Properties predicted by machine learning for possibly hypothetical materials.

We ran ML-r2SCAN meta-GGA on Zn3Au3Ga2 [Cmcm] and found that its ε″(633 nm) is 20.1.
We ran ML-r2SCAN meta-GGA on NbCoRhZn [P-62m] and found that its ε″(633 nm) is 29.2.
We ran ML-r2SCAN meta-GGA on BaFeTi2In2 [P-3m1] and found that its ε″(633 nm) is 17.5.
We ran ML-r2SCAN meta-GGA on V12MoSi3 [Pmmm] and found that its ε″(633 nm) is 29.9.
We ran ML-r²SCAN+rVV10 on LaNiBi2 [P4/mmm] and found that its ε″(633 nm) is 16.0.
When Y2InTe4 [R-3m] is calculated with ML-r2SCAN meta-GGA, the ε″(633 nm) is 3.9.
We ran ML-r2SCAN meta-GGA on Hf4Sc7Zn2N8 [P2/c] and found that its ε″(633 nm) is 11.9.
When NbMnNi14 [P4/mmm] is calculated with ML-r2SCAN meta-GGA, the ε″(633 nm) is 29.0.
We ran ML-r2SCAN meta-GGA on CrIr5Au2 [I4/mmm] and found that its ε″(633 nm) is 37.1.
We ran ML-r2SCAN meta-GGA on Sr2HgLa2 [Cmmm] and found that its ε″(633 nm) is 14.4.
When Nb6GaAl2 [C2/c] is calculated with ML-r2SCAN meta-GGA, the ε″(633 nm) is 25.2.
When CuNi5Te8 [F-43m] is calculated with ML-r2SCAN meta-GGA, the ε″(633 nm) is 14.4.
When Sc4PdCuGa2 [R-3m] is calculated with ML-r2SCAN meta-GGA, the ε″(633 nm) is 12.6.
We ran ML-r2SCAN meta-GGA on TbPdMn [Pnma] and found that its ε″(633 nm) is 16.8.
We ran ML-r2SCAN meta-GGA on Sr2NiAuIn4 [Amm2] and found that its ε″(633 nm) is 18.0.
We ran ML-r2SCAN meta-GGA on Ca4GdSe5 [I4/mmm] and found that its ε″(633 nm) is 1.2.
We ran ML-r2SCAN meta-GGA on Ba2Ir6Ge3 [P-62m] and found that its ε″(633 nm) is 21.3.
When ScHf2Zn6 [P6/mmm] is calculated with ML-r2SCAN meta-GGA, the ε″(633 nm) is 14.7.
We ran ML-r²SCAN+rVV10 on La4PtMg3 [Cmmm] and found that its ε″(633 nm) is 17.6.
When HfZr9Sb2 [P4/mmm] is calculated with ML-r2SCAN meta-GGA, the ε″(633 nm) is 20.8.
We ran ML-r2SCAN meta-GGA on Mn4FeAl5 [P4/mmm] and found that its ε″(633 nm) is 19.0.
We ran ML-r2SCAN meta-GGA on Ca3InGa3CuPt [R-3m] and found that its ε″(633 nm) is 19.5.
When Ba2Au3Ga5 [Ibam] is calculated with ML-r2SCAN meta-GGA, the ε″(633 nm) is 16.9.
When Zr2MnCu [Pmc21] is calculated with ML-r2SCAN meta-GGA, the ε″(633 nm) is 20.3.
We ran ML-r2SCAN meta-GGA on Ta7V7Fe6B16 [Cmcm] and found that its ε″(633 nm) is 23.1.
We ran ML-r2SCAN meta-GGA on Pa6GaSi [P2] and found that its ε″(633 nm) is 33.0.
When Ba3YIn2Ag [P4/mmm] is calculated with ML-r2SCAN meta-GGA, the ε″(633 nm) is 12.0.
When Hf2PdRh5 [Pbam] is calculated with ML-r2SCAN meta-GGA, the ε″(633 nm) is 15.4.
When MgAg2Zn4 [Cm] is calculated with ML-r2SCAN meta-GGA, the ε″(633 nm) is 24.0.
When La2YHfBe6Rh5 [Cmmm] is calculated with ML-r2SCAN meta-GGA, the ε″(633 nm) is 18.1.
When TiCd3 [Pm-3m] is calculated with ML-r2SCAN meta-GGA, the ε″(633 nm) is 13.4.
When Nb2V2Fe5Pt2N2 [F-43m] is calculated with ML-r2SCAN meta-GGA, the ε″(633 nm) is 26.0.